Calculated results with some random noise added

Calculations on the Ge_Al–Ca_Al complex in aluminum nitride with approximate DFT-HSE06 yield a binding energy (positive if they attract) (Ca_Al(+1) + Ge_Al(+1) → Ca_Al–Ge_Al(+2)) of -0.37 eV. With approximate DFT-HSE06, we obtain for the Sc_Ti–F_O complex in antiferrodistortive strontium titanate (remark: sensitive to the host's soft mode; the perfect host can distort, which the reference lacks) a binding energy (positive if they attract) (F_O(+1) + Sc_Ti(-1) → F_O–Sc_Ti(0)) of -0.25 eV. Calculations on the C_As–Be_B complex in zinc-blende boron arsenide with approximate DFT-HSE06 yield a binding energy (positive if they attract) (Be_B(-1) + C_As(-1) + h⁺ → Be_B–C_As(-1)) of 0.25 eV. With approximate DFT-HSE06, we obtain for the Y_Zr–Al_Si complex in zirconium silicate (space group I4₁/amd) a binding energy (positive if they attract) (Fermi level at mid-gap) of 0.08 eV. With approximate DFT-HSE06, we obtain for Sc on Hf's site next to a vacancy of O in HfO2 (space group Pca21) a binding energy (positive if they attract) (Sc_Hf(-1) + v_O(+2) → Sc_Hf–v_O(+1)) of 0.97 eV. Calculations on the Hᵢ–Hf_In complex in IGZO (space group P2/m) (ordered alloy phase) with approximate DFT-HSE06 yield a binding energy (positive if they attract) (Hf_In(+1) + H_i(+1) → Hf_In–H_i(+2)) of -0.33 eV. Calculations on the Te_Si–Sn_Si complex in silicon with approximate DFT-HSE06 yield a binding energy (positive if they attract) (Fermi level at the conduction band's bottom) of -0.14 eV. With approximate DFT-HSE06, we obtain for Y on Hf's site next to a vacancy of O in HfZrO4 (space group Pc) (an ordered alloy) a binding energy (positive if they attract) (Y_Hf(-1) + v_O(0) → Y_Hf–v_O(-1)) of 0.2 eV.